Predictions of a model fitted to DFT for possibly hypothetical materials:

ML-DFT-r2SCAN run on Nd(HCO2)3 [R3m] finished: mh* = 2.35 m_e
ML-DFT-r2SCAN run on Li2FCl [P3m1] finished: mh* = 3.3 m_e
ML-r2SCAN+rVV10 run on CuRbCl3 [P21/c] finished: mh* = 9.4 m_e
ML-DFT-r2SCAN run on TaTl3Bi3O5F7 [P21] finished: mh* = 3.22 m_e